Properties predicted by machine learning for known or invented materials

Q: What does ML-r2SCAN give for BaBi₃O₄SeBr (No. 42)?
A: The electronic zero-frequency reflectivity R(0) is 0.184.

Q: What does ML-r2SCAN shifted to the HSE06 gap give for Sm₂Ga₄CoRuO₁₂ (No. 2) (remark: 4f levels left out)?
A: The predicted absorption onset relative to the band gap is 0.087 eV.

Q: What does ML-r2SCAN give for TaW₂ReAs (tantalum tungsten rhenium arsenide) (No. 129)?
A: The interband contribution to ε2 at 2 eV is 26.1.

Task: estimate the ML-r2SCAN+rVV10 result for BeFeIn₄S₈ (beryllium iron indium sulfide) (No. 8).
Answer: phonon free energy Fph(1000 K) -344 meV atom⁻¹

Task: estimate the ML-r2SCAN result for Fe5Co (P4/mmm).
Answer: optical dielectric constant (real part, 633 nm) -0.7

Task: estimate the ML-r2SCAN result for CePt₂C (cerium platinum carbide) (No. 180).
Answer: lowest plasmon energy 12.5 eV

Q: What does ML-r2SCAN give for La₄P₃Se (No. 139)?
A: The modulus of hydrostatic compression is 75 GPa.

Q: What does ML-r2SCAN with spin–orbit coupling give for ScInAl2O6 (Pmc21)?
A: The spin-orbit-induced spin splitting in the valence band is 0.09 meV.

Task: estimate the ML-r2SCAN+U shifted to the HSE06 gap result for LaMgCrPtF₁₂ (No. 4).
Answer: index of refraction n for 589 nm light 1.58

Task: estimate the ML-r2SCAN result for Zr₉Ti₃Be₂As₃N (No. 6).
Answer: interband contribution to ε2 at 2 eV 19.0

Q: What does ML-r2SCAN give for Pt₃Bi₂Sb₂ (platinum bismuth antimonide) (No. 14)?
A: The DOS(EF) (with SOC) is 0.399 per eV per atom.

Q: What does ML-r2SCAN+rVV10 shifted to the HSE06 gap give for Rb₄KLi₃Br₈ (rubidium potassium lithium bromide) (No. 166)?
A: The n(0) is 1.63.